However they are worded, all statements below give machine-learned estimates of the named method's results, not calculations or measurements. Some random noise has been added.

Question: For substitutional phosphorus on the Si site at the interface of Si (110) with an overlayer of WNi4 (relaxed from COD 1523560) (remark: an idealized interface), what is the interfacial dopant segregation energy in estimated r2SCAN? Answer: -1.1 eV.
The estimated r2SCAN functional places the interface segregation energy (lowest-energy interface site minus semiconductor bulk site) for the aluminum interstitial at the interface between Ni3Ge (Cu3Au type) and Si (001) (remark: an idealized interface) at -1.3 eV.
We report the estimated r2SCAN segregation energy (dopant energy at the best interface site minus that inside the semiconductor) for carbon substituting for Si at the Si (110) face beneath a layer of VGe2 (remark: an idealized interface) as -0.15 eV.
Within the estimated r2SCAN approximation, the segregation energy for interstitial molybdenum sitting between the GdSi2 film and the Si (001) surface (remark: an idealized interface) takes the value about -3.19 eV.
In this work, the interface segregation energy (lowest-energy interface site minus semiconductor bulk site) for substitutional antimony on the Si site at the TiRu (relaxed from COD 1537946)/Si (001) interface (remark: an idealized interface) at the estimated r2SCAN level is -0.90 eV.
Applied to a single nitrogen interstitial at the W/Ge (111) interface (remark: an idealized interface), estimated r2SCAN gives the segregation energy per dopant atom as about -2.06 eV.
In the estimated r2SCAN description of chlorine at an interstitial site at the plane of contact between ScPd2Ga (relaxed from COD 1523491) and Si (001) (remark: an idealized interface), the segregation energy (final minus initial energy as the dopant leaves the semiconductor interior for the best interface site) is about -3.00 eV.
In estimated r2SCAN, the segregation energy (dopant energy at the best interface site minus that inside the semiconductor) associated with one tellurium atom in place of a host Si atom at an interface site in the NiGa/Si (111) stack (remark: an idealized interface) is -1.43 eV.
For the interface segregation energy (referenced to the dopant inside the semiconductor, negative if the best interface site attracts it) for NiGe on Si (111) with substitutional germanium on the Si site at the interface (remark: an idealized interface), the estimated r2SCAN value is 0.1 eV.
Evaluating the energy of segregation (dopant at the optimal interface site minus dopant in the semiconductor) for zinc on a host lattice site at the boundary between Ge (110) and a film of NiSi2 (remark: an idealized interface) with estimated r2SCAN gives -0.78 eV.
What does estimated r2SCAN give for the interface segregation energy (lowest-energy interface site minus semiconductor bulk site) of the a-Zr0.9Al0.1O1.95/Si (001) heterointerface hosting one zinc atom in an interstitial position (remark: an idealized interface; a learned potential made the glass)? -1.4 eV.
In the estimated r2SCAN description of oxygen at an interstitial site at the interface of Si (111) with an overlayer of WB2 (remark: an idealized interface), the energy of segregation (dopant at the optimal interface site minus dopant in the semiconductor) is -0.99 eV.
When a single cobalt interstitial placed at the Hf-on-Si (001) interface (remark: an idealized interface) is treated with estimated r2SCAN, the best-site segregation energy is -2.9 eV.
For the dopant segregation energy for an extra palladium atom between lattice sites at the plane of contact between HfN and Si (110) (remark: an idealized interface), the estimated r2SCAN value is about -1.1 eV.
Estimated r2SCAN dopant segregation energy (best interface site relative to the semiconductor interior, negative if the interface is preferred) for tin substituting for Ge in the interfacial region of ZrN (rock salt)/Ge (001) (remark: an idealized interface): -0.34 eV.
